{"compound": "ZrMn2O4", "space_group": "Fdd2", "method": "ML-r²SCAN+U", "E(lowest non-FM order) − E(FM) [meV per magnetic atom]": -69}
{"compound": "VCd4GaCuO7", "space_group": "P3", "method": "ML-r2SCAN", "E(lowest non-FM order) − E(FM) [meV per magnetic atom]": -1}